Estimates for ideal, clean interfaces

Task: estimate the ML-predicted r²SCAN+rVV10 result for Fm-3m Pd(100) on Fm-3m ThO2(111) (remark: this method failed a lab check: work of separation).
Answer: work of separation 1.39 J/m²

Q: What does ML-predicted r²SCAN+rVV10 give for an orthorhombic PdSi (111)/hexagonal AuSn (101̄1) junction?
A: The work of separation is 1.89 J/m².

Task: estimate the ML-predicted r²SCAN+rVV10 result for a cubic Nb₃Sn (110)/cubic La (110) junction.
Answer: work of separation 3.01 J/m²

Q: What does ML-predicted r²SCAN+rVV10 give for a trigonal BaSb₂O₆ (112̄0)/rhombohedral LiRhO₂ (101̄4) junction?
A: The work of separation is 2.06 J/m².

Q: What does ML-predicted r²SCAN+rVV10 give for a cubic LaH₂ (110)/rhombohedral LaCuO₃ (011̄2) junction?
A: The work of separation is 4.7 J/m².

Task: estimate the ML-predicted r²SCAN+rVV10 result for Fm-3m Au(100) on Pnma BaCl2(100) (remark: this method failed a lab check: work of separation).
Answer: work of separation 0.51 J/m²

Task: estimate the ML-predicted r²SCAN+rVV10 result for a cubic Rb₂PtCl₆ (111)/tetragonal PdSe (100) junction.
Answer: work of separation 0.4 J/m²

Task: estimate the ML-predicted r²SCAN+rVV10 result for an orthorhombic V₂C (010)/trigonal Ta₂C (101̄0) junction.
Answer: work of separation 5.87 J/m²